Values estimated by a neural network for real and hypothetical materials.

formula; theory; remark; n-type SBH [eV]
ScNi2Ga on AlN(000-1); ML-r²SCAN with HSE06 band edges; this method failed a lab check; 1.60
La3Sn7 on 3C-SiC(001); ML-r²SCAN with HSE06 band edges; this method failed a lab check; 0.40
LaPt2 on α-Ga2O3(0001); ML-r²SCAN with HSE06 band edges; this method failed a lab check; 0.49
LaSi2 on β-Ga2O3(100); ML-r²SCAN with HSE06 band edges; this method failed a lab check; 0.05